Estimates, from a fitted model

material=MnCoNiAs$_{2}$ (I4/mmm, no. 139), property=ML-estimated longitudinal speed of sound, value=5.3 km/s